- Ga2GeS4 [Cccm]: ML-r²SCAN+rVV10 K_0 48.2 GPa
- trigonal BaSrMgF6 [P-31c, no. 163]: ML-r2SCAN meta-GGA K_0 55 GPa
- orthorhombic LaMgAlS4 [Imma, no. 74]: ML-r2SCAN meta-GGA K_0 70 GPa
- Zr3Sc3Zn6Pd8 [Fmm2]: ML-r2SCAN meta-GGA K_0 131 GPa
- CaMgNi10 [Pmmm]: ML-r2SCAN meta-GGA K_0 146 GPa
- monoclinic TiNi2Bi2O7 [C2, no. 5]: ML-r2SCAN meta-GGA K_0 86 GPa
- rhombohedral RaSrTe2 [R-3m, no. 166]: ML-r2SCAN meta-GGA K_0 31.4 GPa
- monoclinic LaTe3 [P2_1/m, no. 11]: ML-r²SCAN+D4 K_0 27.2 GPa
- tetragonal Mg4ZrSiNi5Rh12 [P4mm, no. 99]: ML-r2SCAN meta-GGA K_0 187 GPa
- tetragonal Zr6SnSi2 [P4/ncc, no. 130]: ML-r2SCAN meta-GGA K_0 123 GPa
- monoclinic Nb2GaCuSi2Pt6 [P2_1/m, no. 11]: ML-r2SCAN meta-GGA K_0 221 GPa
- tetragonal Ho5Au2Bi [I4/mcm, no. 140]: ML-r2SCAN meta-GGA K_0 69 GPa
- Cs3TiBr6 [C2/c]: ML-r²SCAN+U+rVV10 K_0 15.2 GPa
- TaWO [P4/nmm]: ML-r2SCAN meta-GGA K_0 244 GPa
- orthorhombic C10H8N2O5 [Ima2, no. 46]: ML-r²SCAN+rVV10 K_0 18.9 GPa
- Hf2TaAl3Bi2Sb [C2/c]: ML-r2SCAN meta-GGA K_0 91 GPa